FeTe₂O₅Cl (P2₁/c); ML-r2SCAN+U and HSE06; ε(0): 15.5